Surrogate-model predictions

Compound & Theory & Remark & Work of separation [J/m²] \\
\hline
P-3m1 ZrSe2(0001) on I4/mmm Sr4As2O(001) & ML-estimated r²SCAN+rVV10 & - & 0.6 \\
Li$_2$S (110) covered by CoCr$_2$O$_4$ (110) & ML-estimated r²SCAN+rVV10 & - & 1.5 \\
CaH$_2$ (011) covered by Pt (100) & ML-estimated r²SCAN+rVV10 & this method failed a lab check: work of separation & 2.9 \\
SrSn (010) covered by LaH$_2$ (110) & ML-estimated r²SCAN+rVV10 & - & 0.7 \\